Surrogate-model predictions

A complex of a Be_Al substitution and C substituting for Al in alpha-Al2O3 (space group R-3c) was studied in ML-HSE06, where its binding energy (positive if they attract) (between neutral defects) equals 4.59 eV.
Within ML-estimated HSE06, substitutional Lu on the Hf site and the Co interstitial side by side in HfO2 (space group Pca21) is found to have an energy released by the reaction Lu_Hf(-1) + Co_i(0) → Lu_Hf–Co_i(-1) of 0.22 eV.
B on Si's site next to a vacancy of Si in α-quartz SiO2 (space group P3221) was studied in surrogate HSE06, where its binding energy associated with B_Si(-1) + v_Si(0) → B_Si–v_Si(-1) equals 0.84 eV.
A nearest-neighbor pair of a Cl interstitial and substitutional S on the N sublattice in wurtzite AlN was studied in ML-predicted HSE06, where its reaction energy gain for S_N(+1) + Cl_i(+1) → S_N–Cl_i(+2) equals -0.51 eV.